A bromine-on-sulfur substitution (Br_S) in tetragonal Ga2TeS4 [I4/m] was studied in ML-r2SCAN+rVV10 with HSE06 band edges (remark: further charges may be stable), where its transition level above valence band (+1/0) equals 1.55 eV.